Estimates, from a fitted model

Columns: ML-estimated Debye temperature [K]; ML-estimated highest Raman-active frequency [cm^-1]; ML-estimated melting point [K]
Fe(HoSe₂)₂ | 222 233 1698
CeSn2Au2 | 173 175 1294
FeSiSm | 324 336 1710
AgNi$_2$Se$_2$ | 220 255 1091
CoSn$_5$Tb | 246 209 1092
thulium(III) bromide | 139 212 1174
CaPd2Sb2 | 204 202 1357
Nb$_{18.36}$W$_{2.04}$Ru$_{5.7}$Ge$_{3.9}$ | 380 297 2156
Ba$_{0.96}$Fe$_4$Sb$_{5.97}$As$_{5.97}$ | 339 287 1210
Sn7Ti4Tm4 | 275 235 1703
Mo$_{0.6}$As$_{0.4}$ | 399 326 1855
MgPtSm$_4$ | 188 196 1225
SmIn2Mn | 233 187 1307
PbSe$_2$V | 172 266 1285
Na0.88Nb3O0.26N3.74 | 520 712 2286
Zr3Ta2Ge3O17 | 532 868 1887